Learned estimates of DFT results for real and hypothetical materials (not simulated directly)

Formula; Method; Specific interfacial energy [J m⁻²]
V5Si3 on AlSb(001); ML-r²SCAN; 1.66
MoN on AlGaAs2(110); ML-r²SCAN; -2.41
Dy/AlN(0001) interface; ML-r²SCAN; 0.08
BaSi6/Si(111) interface, with interfacial Ge; ML-r²SCAN; 0.03
HfRh/CdTe(001) interface; ML-r²SCAN; 0.45
Ni/Ga2AsP(110) interface; ML-r²SCAN; 0.48
PdCu/GaP(001) interface; ML-r²SCAN; 0.20
FeAs on GaP(110); ML-r²SCAN; 1.29